stack with a mixed oxide of scandium (75%) and boron (25%) between amorphous SiO2 and amorphous HfO2 / ML-r²SCAN (remark: a learned potential made the glass; this method failed a lab check; the HfO2 is largely crystalline) / ΔVt -0.13 V
amorphous SiO2/HfO2 with an oxide layer of 50% C and 50% V / ML-r²SCAN (remark: a learned potential made the glass; this method failed a lab check; the HfO2 is largely crystalline) / ΔVt -0.36 V
amorphous SiO2/HfO2 with an oxide layer of 50% La and 50% Pm / ML-r²SCAN (remark: a learned potential made the glass; this method failed a lab check; the HfO2 is largely crystalline) / ΔVt -0.61 V
stack with a mixed oxide of terbium (75%) and yttrium (25%) between amorphous SiO2 and amorphous HfO2 / ML-r²SCAN (remark: a learned potential made the glass; this method failed a lab check; the HfO2 is largely crystalline) / ΔVt -0.41 V
amorphous SiO2/HfO2 with an oxide layer of 75% Tl and 25% Rb / ML-r²SCAN (remark: a learned potential made the glass; this method failed a lab check; the HfO2 is largely crystalline) / ΔVt -1.41 V
stack with a mixed oxide of titanium (75%) and vanadium (25%) between amorphous SiO2 and amorphous HfO2 / ML-r²SCAN (remark: a learned potential made the glass; this method failed a lab check; the HfO2 is largely crystalline) / ΔVt -0.17 V
stack with a mixed oxide of holmium (75%) and tantalum (25%) between amorphous SiO2 and amorphous HfO2 / ML-r²SCAN (remark: a learned potential made the glass; this method failed a lab check; the HfO2 is largely crystalline) / ΔVt -0.23 V
stack with Nb oxide between amorphous SiO2 and amorphous HfO2 at a coverage of 3.6×10¹⁴ cations/cm² / ML-r²SCAN (remark: a learned potential made the glass; this method failed a lab check; the HfO2 is largely crystalline) / ΔVt -0.24 V